Estimated by a model fitted to DFT

Crystal; Functional; Remark; Result
Ti5Te4(100) (I4/m)/RbHoO2(10-14) (R-3m) interface; ML-predicted r2SCAN+rVV10; this method failed a lab check: work of separation; work of separation per unit area 0.33 J m⁻²
Fm-3m CoSi2(110) on Pm-3m NdB6(111); ML-predicted r2SCAN+rVV10; -; work of separation per unit area 2.14 J m⁻²
niobium disilicide (0001) (C40 structure) covered by scandium(0001); ML-predicted r2SCAN+rVV10; this method has passed no lab check, and failed one on pairs that react; interface separation energy 3.79 J m⁻²
titanium diboride (10-12) (P6/mmm)/SmRh(100) (Pm-3m) interface; ML-predicted r2SCAN+rVV10; -; work of separation per unit area 4.26 J m⁻²
aluminum(110) (Fm-3m)/PtCoO2(0001) (R-3m) interface; ML-predicted r2SCAN+rVV10; -; work of separation per unit area 5.72 J m⁻²
Nb3Au(110) (Pm-3n)/Cu2SiS3(010) (Cc) interface; ML-predicted r2SCAN+rVV10; this method failed a lab check: work of separation; work of separation per unit area 2.92 J m⁻²
potassium fluoride (100) (Fm-3m)/rhodium(III) oxide (100) (Pbcn) interface; ML-predicted r2SCAN+rVV10; -; work of separation per unit area 1.39 J m⁻²
niobium(111) (Im-3m)/tellurium trioxide (0001) (R-3c) interface; ML-predicted r2SCAN+rVV10; this method failed a lab check: work of separation; work of separation per unit area 8.48 J m⁻²
ceria(110) (Fm-3m)/magnesium bismuthate (110) (P4_2/mnm) interface; ML-predicted r2SCAN+rVV10; -; work of separation per unit area 1.41 J m⁻²
P6/mmm YGa2(0001) on Fm-3m Na2S(111); ML-predicted r2SCAN+rVV10; this method failed a lab check: work of separation; work of separation per unit area 0.57 J m⁻²
molybdenum(100) (Im-3m)/cesium fluoride (100) (Fm-3m) interface; ML-predicted r2SCAN+rVV10; this method failed a lab check: work of separation; work of separation per unit area 0.52 J m⁻²
titanium trialuminide (001) (I4/mmm)/molybdenum phosphide (0001) (P-6m2) interface; ML-predicted r2SCAN+rVV10; -; work of separation per unit area 5.05 J m⁻²
Pnma HfSi(001) on I4/mmm In(110); ML-predicted r2SCAN+rVV10; -; work of separation per unit area 1.75 J m⁻²
niobium tetratelluride (100) (P4/mcc)/Pt2Ge(10-11) (P-62m) interface; ML-predicted r2SCAN+rVV10; -; work of separation per unit area 1.43 J m⁻²
PtGeSe(010) (Pca2_1)/Sr3Ti2O7(001) (I4/mmm) interface; ML-predicted r2SCAN+rVV10; -; work of separation per unit area 0.49 J m⁻²
iridium(111) (Fm-3m)/molybdenum(110) (Im-3m) interface; ML-predicted r2SCAN+rVV10; -; work of separation per unit area 6.12 J m⁻²
Mg-terminated magnesium diboride (0001) (aluminium diboride structure) covered by ruthenium(0001); ML-predicted r2SCAN+rVV10; this method has passed no lab check, and failed one on pairs that react; interface separation energy 3.56 J m⁻²
ruthenium aluminide (110) (Pm-3m)/lanthanum oxytelluride (103) (I4/mmm) interface; ML-predicted r2SCAN+rVV10; this method failed a lab check: work of separation; work of separation per unit area 1.48 J m⁻²
Rb2Se3(110) (Cmc2_1)/magnesium antimonide (0001) (P-3m1) interface; ML-predicted r2SCAN+rVV10; -; work of separation per unit area 0.58 J m⁻²
Fd-3m LuIr2(110) on Fm-3m NaBr(110); ML-predicted r2SCAN+rVV10; this method failed a lab check: work of separation; work of separation per unit area 0.85 J m⁻²
BeO2H2(001) (P2_12_12_1)/SrAgP(10-14) (P6_3/mmc) interface; ML-predicted r2SCAN+rVV10; -; work of separation per unit area 0.74 J m⁻²
diplatinum silicide (112) (I4/mmm)/barium titanate (110) (P4mm) interface; ML-predicted r2SCAN+rVV10; this method failed a lab check: work of separation; work of separation per unit area 1.38 J m⁻²
molybdenum phosphide (10-11) (P-6m2)/dicobalt boride (101) (I4/mcm) interface; ML-predicted r2SCAN+rVV10; -; work of separation per unit area 3.96 J m⁻²
Pm-3m YZn(110) on Fd-3m TiW(111) [bcc (111)]; ML-predicted r2SCAN+rVV10; -; work of separation per unit area 3.13 J m⁻²
cobalt aluminide (110) (Pm-3m)/niobium nitride (10-10) (P-6m2) interface; ML-predicted r2SCAN+rVV10; -; work of separation per unit area 2.65 J m⁻²
yttrium monosilicide (001) (Cmcm)/PtSb(10-10) (P6_3/mmc) interface; ML-predicted r2SCAN+rVV10; -; work of separation per unit area 2.04 J m⁻²
TaRu(110) (P4/mmm)/molybdenum dioxide (100) (P4_2/mnm) interface; ML-predicted r2SCAN+rVV10; -; work of separation per unit area 3.36 J m⁻²
P-3m1 Zr5Te6(10-11) on Fm-3m Rh(100); ML-predicted r2SCAN+rVV10; -; work of separation per unit area 2.73 J m⁻²
niobium arsenide (001) (I4_1md)/barium telluride (100) (Fm-3m) interface; ML-predicted r2SCAN+rVV10; this method failed a lab check: work of separation; work of separation per unit area 1.35 J m⁻²